Approximate values: calculated results with some random noise added.

Q: What is the approximate HSE06 E_c − ε(0/3+) for a carbon–lanthanum defect pair (C_O–La_Zr) in baddeleyite (ZrO2)? A: 2.74 eV.
Going by approximate HSE06, the E_c − ε(0/+) for a germanium–sulfur defect pair (Ge_Si–S_O) in α-quartz SiO2 (P3221, #154) should be about 6.40 eV.
In this work, the E_seg (relative to bulk Si0.5Ge0.5) for As_Ge or As_Si at the Si0.5Ge0.5/Ge(001) heterointerface (1.55×10¹⁴ cm⁻²) (remark: the alloy is an ordered stand-in) at the approximate r2SCAN level is about 0.00 eV.
For interstitial Cu at the Si/Si0.75Ge0.25(001) interface (1.66×10¹⁴ cm⁻²) (remark: the alloy is an ordered stand-in), approximate HSE06 gives the energy difference, bulk interstitial in Si0.75Ge0.25 minus principal interface site as about 0.0 eV.
The approximate r2SCAN data give the max. E_TS over solute jumps for migration of the Sc_Zn–V_Zn pair in wurtzite ZnO (charge state -1) as about 0.7 eV.
For a lanthanum–yttrium defect pair (La_Zr–Y_Hf) in ordered Hf0.5Zr0.5O2 (Pc, #7, long-range-ordered alloy), the approximate HSE06 binding energy of the complex (isolated defects minus complex) for neutral defects is 1.1 eV.
Approximate r2SCAN | Ru migration by the vacancy mechanism in Co (P63/mmc, hcp, on Co's site, paired with a vacancy of Co) | Arrhenius activation energy for diffusion | about 2.17 eV
